Properties predicted by machine learning for materials that may not exist

| formula | symmetry | system | method | remark | result |
|---|---|---|---|---|---|
| Mn | P4₁32 | Ir at infinite dilution | ML-r2SCAN | - | enthalpy of solution from the pure element -1.09 eV |
| cubic copper(100) on top of rhombohedral Ba₃As₂O₈(011̄5) | - | - | ML-r²SCAN+rVV10 | this method failed a lab check | interfacial work of separation 0.84 J m-2 |
| Na₂EuNb₅O₁₅ | Pbam | - | ML-HSE06 | - | predicted bandgap 2.86 eV |
| V₃LaTe₇ | Imm2 | - | ML-HSE06 | - | predicted bandgap 0.00 eV |
| Sr₁₅Al₁₂Ir₈O₄₅ | C2/m | Cl dopant on an O site, at the chemical potential limit most favorable to the defect | ML-r²SCAN with HSE06 band edges | further charges may be stable | midgap formation energy 3.51 eV |
| BaGeO₃ | C2/c | Ho dopant on a Ba site, at the chemical potential limit most favorable to the defect | ML-r²SCAN with HSE06 band edges | further charges may be stable | midgap formation energy 0.17 eV |
| Ta₃B₂ | P4/mbm | (111) slab | ML-r2SCAN | - | E_vac − EF 4.45 eV |
| BaV₄N₄ | I4/m | (110) slab | ML-r2SCAN | - | E_vac − EF 1.76 eV |
| Mg2TaGaP4O16 | C2/m | - | ML-HSE06 | - | electronic dielectric constant 2.87 |
| amorphous Al₀.₃₆Sn₀.₃₄Zr₀.₃O₁.₈₂ | - | - | ML-r2SCAN | a learned potential made the glass | total dielectric constant (electronic + ionic) 14.8 |
| amorphous As₅₃Ga₂₃S₂₄ | - | - | an ML model of a learned potential | - | density ρ 4.21 g/cc |
| TlCrTa3O7(TeO3)F2 | P212121 | - | ML-HSE06 | - | predicted bandgap 3.36 eV |
| Cu₂HgHfS₄ | Cm | temperature: 300 | ML-r2SCAN | - | isotope-pure κph at room temperature, averaged over directions (BTE, r2SCAN) 0.84 W m-1 K-1 |
| amorphous As50Si3Se39S8 | - | - | ML-r²SCAN+rVV10 | a learned potential made the glass | tensile modulus 16.4 GPa |
| Ba₄SrMgO₆ | Immm | - | ML-r2SCAN | - | formation energy -2.75 eV/atom |
| Ba₅Si₂Te₆Se₄O | Immm | - | ML-r²SCAN+rVV10 | - | electron band mass 0.39 m_0 |
| NaK₂Ge₂Br₇ | C2/m | - | ML-r²SCAN+rVV10 | - | effective hole mass 0.265 m_0 |
| PH₄Be₂(BO₃)F₂ | R3 | - | ML-r²SCAN and r²SCAN+rVV10 | - | electronic dielectric constant 2.20 |
| LaTa2InPd4 | Pmmm | - | ML-r2SCAN | - | modulus of rigidity (G) 42.2 GPa |
| Y₇CoBr₁₂ | R3̄ | - | ML-r²SCAN+rVV10 | - | electron band mass 4.9 m_0 |
| Fe₅Al₂Mn | Cmmm | (221) slab | ML-RPBE | - | ΔE_N (RPBE) -0.86 eV |
| ScSnF₇ | P2₁ | - | ML-r2SCAN | - | electronic dielectric constant 2.29 |
| L21 ScGaPd₂ | - | (111) slab | ML-r2SCAN | - | E_surf 1.46 J m-2 |
| cubic ScPt₃(100) on top of orthorhombic Cu₃Sn(001) | - | - | ML-r²SCAN+rVV10 | this method failed a lab check | interfacial work of separation 3.36 J m-2 |
| ScPd3 on AlSb(001) | - | - | ML-r2SCAN | - | γ_int 0.16 J m-2 |
| C₄H₅N₃ | C2/c | - | ML-r²SCAN+rVV10 | without LO-TO splitting | ω_max(Γ) 3305 1/cm |
| amorphous Si₀.₆₉Y₀.₂₂Mg₀.₀₉O₁.₈ | - | - | an ML model of a learned potential | - | density ρ 2.94 g/cc |
| HgZn2Se3 | Cc | Tm on Hg's site | ML-HSE06 | further charges may be stable; 4f levels left out | (1+/0) donor level above the valence band 1.42 eV |
| cubic sodium iodide (100)/cubic lead titanate (100) junction | - | - | ML-r²SCAN+rVV10 with HSE06 band edges | - | Ev(NaI) - Ev(PbTiO₃) 0.96 eV |
| CuNi₂Sb₃ | Imm2 | Cu–Ni antisite pair, charge: 0 | ML-r2SCAN | - | total energy change on exchanging the positions of two nearby atoms 0.29 eV |
| Ba5(SbO4)3Br | P63/m | - | ML-r2SCAN | - | static k value 11.1 |
| K2NaAlF6 | R-3m | (01-12) surface, from the bulk band edges | ML-r2SCAN | - | ionization potential (IP) 7.06 eV |